Estimated by a model fitted to DFT

film of cubic HfRu(100) on tetragonal TiH2(101) by ML-r²SCAN+rVV10 => interfacial work of separation 3.52 J m⁻²
film of tetragonal CdZnTe2(112) [zincblende (110)] on cubic Ar(111) by ML-r²SCAN+rVV10 => interfacial work of separation 0.13 J m⁻²
P63/mmc Ti2GaN(0001) on Pm-3m YbPd(111) by ML-r²SCAN+rVV10 => interfacial work of separation 3.5 J m⁻²
P-62m TaN(11-20) on P63/mmc Ru(10-11) by ML-r²SCAN+rVV10 => interfacial work of separation 3.46 J m⁻²
film of TiSi2(001) [Fddd] on orthorhombic BaMgF4(010) by ML-r²SCAN+rVV10 (remark: this method failed a lab check: work of separation) => interfacial work of separation 0.77 J m⁻²
film of cubic TiRu(100) on tetragonal BaMoO4(001) by ML-r²SCAN+rVV10 (remark: this method failed a lab check: work of separation) => interfacial work of separation 2.34 J m⁻²
Pm-3m Sr3SnO(110) on Fm-3m Th(100) by ML-r²SCAN+rVV10 => interfacial work of separation 0.82 J m⁻²
Tl(0001) in contact with VSi-ended V3Si(001) (A15 structure) by ML-r²SCAN+rVV10 (remark: this method has passed no lab check, and failed one on pairs that react) => interfacial work of separation 1.89 J m⁻²
film of hexagonal TaB2(10-12) on cubic TiRu(110) by ML-r²SCAN+rVV10 => interfacial work of separation 4.49 J m⁻²
film of cubic MgPd(111) on hexagonal NiSb(10-10) by ML-r²SCAN+rVV10 => interfacial work of separation 2.14 J m⁻²
film of tetragonal Ta3B2(100) on face-centered cubic Pt(100) by ML-r²SCAN+rVV10 => interfacial work of separation 6.05 J m⁻²
film of face-centered cubic Au(111) on NaCl-type NdN(100) by ML-r²SCAN+rVV10 (remark: this method failed a lab check: work of separation) => interfacial work of separation 1.68 J m⁻²
P-3m1 Ni2In3(0001) on F-43m BN(110) by ML-r²SCAN+rVV10 (remark: this method failed a lab check: work of separation) => interfacial work of separation 0.86 J m⁻²
film of hexagonal NbN(10-11) on orthorhombic NiSi(001) by ML-r²SCAN+rVV10 => interfacial work of separation 3.59 J m⁻²
film of tetragonal Ti5Se4(110) on tetragonal NbPd3(001) by ML-r²SCAN+rVV10 => interfacial work of separation 2.08 J m⁻²
film of MgCu2-type YPt2(111) on trigonal SrZn2As2(0001) by ML-r²SCAN+rVV10 (remark: this method failed a lab check: work of separation) => interfacial work of separation 1.95 J m⁻²
film of tetragonal TiGa3(001) on hexagonal Nb2GaC(0001) by ML-r²SCAN+rVV10 => interfacial work of separation 4.44 J m⁻²
film of tetragonal Zr3Te(110) on orthorhombic LaScO3(001) by ML-r²SCAN+rVV10 (remark: this method failed a lab check: work of separation) => interfacial work of separation 2.06 J m⁻²
film of α-Tl(10-11) on cubic CaO(100) by ML-r²SCAN+rVV10 (remark: this method failed a lab check: work of separation) => interfacial work of separation 0.51 J m⁻²
film of cubic V3Ge(100) on cubic Rb2S(111) by ML-r²SCAN+rVV10 (remark: this method failed a lab check: work of separation) => interfacial work of separation 0.88 J m⁻²
Rh(111) in contact with WSi2(101) (molybdenum disilicide structure) by ML-r²SCAN+rVV10 (remark: this method has passed no lab check, and failed one on pairs that react) => interfacial work of separation 4.7 J m⁻²
film of hexagonal BaAg5(0001) on tetragonal TaP(101) by ML-r²SCAN+rVV10 => interfacial work of separation 2.03 J m⁻²
film of tetragonal Mo5Si3(110) on hexagonal Nb3Se4(10-10) by ML-r²SCAN+rVV10 => interfacial work of separation 1.92 J m⁻²
film of cubic CoSi(110) on cubic KCl(100) by ML-r²SCAN+rVV10 (remark: this method failed a lab check: work of separation) => interfacial work of separation 0.32 J m⁻²
film of monoclinic Cu2GeS3(010) on cubic PbSe(110) by ML-r²SCAN+rVV10 => interfacial work of separation 0.53 J m⁻²
film of WC-type ZrTe(11-20) on hexagonal Ti(0001) by ML-r²SCAN+rVV10 => interfacial work of separation 2.72 J m⁻²
film of cubic CoAl(111) on tetragonal LaOF(101) by ML-r²SCAN+rVV10 (remark: this method failed a lab check: work of separation) => interfacial work of separation 1.68 J m⁻²
Sb(0001) in contact with Ti-ended Ti2SC(0001) (211 MAX structure) by ML-r²SCAN+rVV10 (remark: this method has passed no lab check, and failed one on pairs that react) => interfacial work of separation 2.32 J m⁻²
film of cubic LaMg2(100) on tetragonal Mo2N(001) by ML-r²SCAN+rVV10 => interfacial work of separation 2.68 J m⁻²
film of cubic TiW(100) [bcc (100)] on tetragonal FePt(001) by ML-r²SCAN+rVV10 => interfacial work of separation 5.15 J m⁻²
Li(110) on NbC(110) (rock salt structure) by ML-r²SCAN+rVV10 (remark: this method has passed no lab check, and failed one on pairs that react) => interfacial work of separation 2.76 J m⁻²
film of cubic Fe(100) on cubic spinel ZnAl2S4(100) by ML-r²SCAN+rVV10 (remark: this method failed a lab check: work of separation) => interfacial work of separation 1.89 J m⁻²